Throughout this document, values are a machine-learned model's estimates of what the named functional would produce, not calculations or measurements. Some random noise has been added.

Going by ML-estimated hybrid DFT (HSE06), the binding energy (positive if they attract) (between neutral defects) for a substitutional Sb atom next to an interstitial N atom in diamond-cubic Ge should be 1.11 eV.
Result for vanadium at a substitutional site paired with the H interstitial in germanium, ML-estimated hybrid DFT (HSE06) level, E_b for neutral defects (isolated defects minus complex): about 1.57 eV.
The entry for the complex formed by a substitutional cadmium impurity and a substitutional molybdenum impurity in germanium (Ge) records the ML-estimated hybrid DFT (HSE06) binding energy (positive if they attract) (between neutral defects) as 0.1 eV.
For a defect pair of Si-site Ni and Ge-site Nb in zinc-blende Si0.5Ge0.5 (F-43m, chemically ordered alloy), the binding energy (positive if they attract) (between neutral defects) expected from ML-estimated hybrid DFT (HSE06) is 2.12 eV.
ML-estimated hybrid DFT (HSE06) | the vacancy-centred Ga3V cluster in diamond-cubic Ge (Fd-3m) with Ni at an interstitial site attached | trap binding energy (last interstitial only, all species neutral, positive if trapped) | 2.44 eV
In this work, the binding energy (positive if they attract) (between neutral defects) for the Ga_Si–Sn_Si pair in diamond cubic silicon at the ML-estimated hybrid DFT (HSE06) level is 0.31 eV.
The ML-estimated hybrid DFT (HSE06) data give the total complex binding energy (summed formation energies of the neutral constituents minus that of the neutral cluster) for a vacancy decorated with two Al and one Ge on adjacent substitutional sites in diamond cubic Si (Fd-3m) as about 2.8 eV.
For Ge on Si's site next to interstitial Ni in diamond cubic Si (Fd-3m), the association energy (neutral pair from neutral constituents, positive = bound) expected from ML-estimated hybrid DFT (HSE06) is -0.1 eV.
If ML-estimated hybrid DFT (HSE06) is used for the SiMgV cluster in Ge (germanium) (remark: all defects neutral), the resulting overall binding energy is about 2.1 eV.
